Surrogate-model predictions

monoclinic Ga₂O₃, tantalum–lithium complex (Ta(Ga)–Li(Ga)) by ML-predicted HSE06 (remark: shallow levels aren't counted) => transition level above valence band (+2/+1) 0.58 eV
α-Al2O3 (R-3c), Li on Al's site next to Mg on Al's site by ML-estimated HSE06 => binding energy (positive if they attract) (Li_Al(0) + Mg_Al(-1) → Li_Al–Mg_Al(-1)) 0.38 eV
low quartz (SiO₂), magnesium–copper complex (Mg(Si)–Cu(Si)) by ML-HSE06 (remark: shallow levels aren't counted) => transition level below conduction band (-4/-5) 1.74 eV
diamond cubic Si (Fd3̄m, cubic), nickel–silver complex (Niᵢ–Ag(Si)) by estimated HSE06 => binding energy (positive if they attract) (Ag_Si(0) + Ni_i(0) → Ag_Si–Ni_i(0)) 0.8 eV
o-HfO₂ (Pca2₁, orthorhombic), carbon–boron complex (C(O)–B(Hf)) by ML-estimated HSE06 => binding energy (positive if they attract) (Fermi level at the conduction band's bottom) -0.25 eV
4H-SiC, zinc–bismuth complex (Zn(Si)–Bi(C)) by ML-HSE06 => binding energy (positive if they attract) (Fermi level at the conduction band's bottom) 0.63 eV
baddeleyite (ZrO₂), tin–chlorine complex (Sn(Zr)–Cl(O)) by ML-predicted HSE06 => binding energy (positive if they attract) (between neutral defects) 1.14 eV
wurtzite GaN (P63mc), C on Ga's site next to Cl on N's site by estimated HSE06 => binding energy (positive if they attract) (Fermi level at mid-gap) 0.35 eV
cubic C (Fd3̄m, cubic), selenium–oxygen complex (Se(C)–O(C)) by ML-predicted HSE06 => binding energy (positive if they attract) (O_C(-2) + Se_C(0) → O_C–Se_C(-2)) 5.29 eV